Formula & Space group & Theory & Remark & Result \\
\hline
amorphous Sr55Mo29Si16 oxide & - & ML-DFT-r2SCAN & a learned potential made the glass & formation energy -2.9 eV/atom \\
HfO2(100) [P42/nmc]/SrF2(111) [Fm-3m] interface, coincidence cell 2 & - & ML-r2SCAN+rVV10 with HSE06 band edges & - & valence band step from the substrate to the film 2.8 eV \\
Ba3P2Se8 & P-3m1 & ML-r2SCAN+rVV10 & - & electron effective mass 0.4 mₑ \\
Sm3Zr2Al6Cu11 & R-3m & ML-DFT-r2SCAN & - & shear modulus of elasticity 58 GPa \\
Pd2Ge/InAs(110) Schottky junction & - & ML-DFT-r2SCAN & - & areal energy density of the interface 0.7 J/m^2 \\
Ga0.9375Al0.0625Sb/Al0.125Ga0.875As0.375Sb0.625, strained to InP (001) & - & ML-HSE06 + spin-orbit coupling & this method failed a lab check & conduction band step from the first layer to the second layer -0.2 eV \\
Mg2InO3 & P-3m1 & ML-DFT-r2SCAN & - & shear modulus of elasticity 82 GPa \\
MgS0.875Te0.125/GaAs0.4375Sb0.5625 on InP(001) & - & ML-HSE06 + spin-orbit coupling & this method failed a lab check & conduction band step from the first layer to the second layer -0.6 eV \\
C22H19NOSe & P1 & ML-r2SCAN+rVV10 & - & electron effective mass 6 mₑ \\
Ra4TeO2S & Imma & ML-r2SCAN and r2SCAN+rVV10 & - & static dielectric constant κ 19 \\
TbIr6Ge4 (21-30) surface & P-6m2 & ML-DFT-r2SCAN & - & γ_surf 1.9 J/m^2 \\
MgCdPdO4 & Imma & ML-DFT-r2SCAN & - & ion-clamped dielectric constant (r²SCAN) 5.8 \\
MgRh2Ge (111) surface & Fm-3m & ML-DFT-r2SCAN & - & energy of oxygen adsorption with the regularized-restored SCAN (r²SCAN) functional 0.1 eV \\
In0.875Ga0.125As0.8125P0.1875/InP0.1875As0.8125, strained to InP (001) & - & ML-HSE06 + spin-orbit coupling & this method failed a lab check & conduction band step from the first layer to the second layer 0.0 eV \\
RbSn2MoF8 & P-1 & ML-DFT-HSE06 & - & estimated electronic band gap 3.6 eV \\
CaBaPd3O8 & R-3m & ML-r2SCAN+U & without LO-TO splitting & highest phonon wavenumber at q = 0 (without LO–TO splitting) 602 1/cm \\